ML-DFT (r2SCAN) gives a (0001)-oriented ordered VP0.5As0.5 surface [P6_3/mmc] a tensile surface stress averaged over directions of 2.02 N/m.
ML-r2SCAN shifted to the HSE06 gap + SOC gives Mg3AgPoCl2F5 [Cc] an estimated onset above band gap of 0.355 eV.
ML-DFT (r2SCAN) predicts that TmPt5Sb [R-3] has a states at Fermi level of 0.253 per eV per atom.
ML-DFT (r2SCAN) gives ScPtGa [Pnma] a vibrational free energy (50 K) of 27.1 meV/atom.